Estimates, from a fitted model

For each compound: ML-estimated band gap [eV]; ML-estimated optical dielectric constant; ML-estimated volume per atom V₀ [Å³]; ML-estimated melting point [K]; ML-estimated modulus of rigidity [GPa]
Eu0.2Ce0.8In3S6: 1.21 7.4 23 1362 27
YCo2O3: 1.93 4.78 11.9 1859 58
Zr3Zn4SeCl18: 3.55 3.41 26 709 9
LaY2TlTe5: 1.08 9.0 34 1552 20
Nd0.7Ir0.3Te: 0.74 10.9 29 1768 27
LiErSe2: 2.83 5.8 23 1722 28
Ir0.41Co0.59O2: 0.51 11.5 10.0 1402 79
Pb8In10B12O41: 3.57 3.95 12.4 1487 40
Rb2ZnS8Ge3 (space group P212121): 3.21 4.25 26 940 13
Ba2TiO3F2: 3.49 3.37 16.1 1659 33
Cs0.9K0.1F: 9.55 2.18 26 926 10
ZnGa1.8Al0.2Se4: 2.55 6.5 24 1381 27
HoSbS3: 1.52 8.3 24 1239 23
MnIn2Se2S2 (space group C2): 2.12 6.0 26 1287 16
PbSn0.87Ti0.13O3: 3.47 5.3 13.9 1395 52
As0.08P0.92: 0.46 10.1 20 818 22
Sb2S2.6Se0.4 (space group Pnma): 1.50 12.7 25 821 16
MnPSe2.4S0.6: 2.46 7.1 23 1076 18
In0.9Ga0.1As: 0.48 12.2 27 1143 30
CdFe2S0.4O3.6: 1.80 4.33 13.2 1425 34
KSrAsS4: 2.86 4.27 27 998 12
KO10TmW4: 0.97 5.6 12.6 1920 66
InSeBr: 2.49 5.1 30 910 10
BaLiP3S6: 2.73 5.4 23 837 13